tetragonal Ni₂B(101)/trigonal SiO₂(101̄0), fit 3 by ML-r2SCAN+rVV10 with HSE06 band edges (remark: this method failed a lab check) → electron barrier 3.98 eV
cubic Ir(100)/tetragonal PbF₄(001) by ML-r2SCAN+rVV10 with HSE06 band edges (remark: this method failed a lab check) → electron barrier -0.01 eV
MgCu2-type YPt₂(110)/tetragonal AlInP₂(100) [zincblende (110)] by ML-r2SCAN+rVV10 with HSE06 band edges (remark: this method failed a lab check) → electron barrier 1.05 eV
rutile-type RuO₂(110)/tetragonal Ba₂ZrO₄(001) by ML-r2SCAN+rVV10 with HSE06 band edges (remark: this method failed a lab check) → electron barrier 3.28 eV
full-Heusler Co₂FeSi(110)/B1 CdO(100) by ML-r2SCAN+rVV10 with HSE06 band edges (remark: this method failed a lab check) → electron barrier -1.03 eV
Pm-3m HfIr3(111) on Pca21 CoAsS(010) by ML-r2SCAN+rVV10 with HSE06 band edges (remark: this method failed a lab check) → electron barrier 0.68 eV
hexagonal AlB₂(101̄1)/rhombohedral CaSnF₆(011̄2) by ML-r2SCAN+rVV10 with HSE06 band edges (remark: this method failed a lab check) → electron barrier 0.92 eV
cubic ZrRu(110)/α-CaF₂(110) by ML-r2SCAN+rVV10 with HSE06 band edges (remark: this method failed a lab check) → electron barrier 2.35 eV
orthorhombic ScGe₂(010)/monoclinic NdCuS₂(011) by ML-r2SCAN+rVV10 with HSE06 band edges (remark: this method failed a lab check; 4f levels left out) → electron barrier 0.56 eV
rock-salt NbN(100)/zinc-blende AlN(100) by ML-r2SCAN+rVV10 with HSE06 band edges (remark: this method failed a lab check) → electron barrier 1.72 eV
monoclinic MoO₂(100)/trigonal SrZn₂P₂(0001) by ML-r2SCAN+rVV10 with HSE06 band edges (remark: this method failed a lab check) → electron barrier 0.99 eV
tetragonal Pt₂Si(101)/NaCl-type NaI(100) by ML-r2SCAN+rVV10 with HSE06 band edges (remark: this method failed a lab check) → electron barrier 2.28 eV
hexagonal Pr(0001)/monoclinic ZrO₂(110) by ML-r2SCAN+rVV10 with HSE06 band edges (remark: this method failed a lab check; 4f levels left out) → electron barrier 0.68 eV
tetragonal Pt₂Si(101)/orthorhombic Cd₂GeAs₄(101), fit 3 by ML-r2SCAN+rVV10 with HSE06 band edges (remark: this method failed a lab check) → electron barrier 0.61 eV
Pm-3m NiAl(110) on I4122 CdAs2(100) by ML-r2SCAN+rVV10 with HSE06 band edges (remark: this method failed a lab check) → electron barrier 0.13 eV
TiSi₂(010) [Fddd]/tetragonal MgF₂(110) by ML-r2SCAN+rVV10 with HSE06 band edges (remark: this method failed a lab check) → electron barrier 2.43 eV